1. TiCu2Al on 3C-SiC(110): ML-DFT (r2SCAN) interface energy 2.1 J/m²
2. Ti₃Al (P6₃/mmc), (21-32) slab: ML-DFT (r2SCAN) work function 4.1 eV